Estimates for ideal, clean interfaces

Pm-3m CoAl(100) on Cmcm NiB(111) was studied in surrogate r2SCAN+rVV10, where its ideal work of separation equals 5.58 J/m².
hexagonal NbN(10-10) grown on rhombohedral MoB2(01-12) was studied in surrogate r2SCAN+rVV10, where its ideal work of separation equals 2.67 J/m².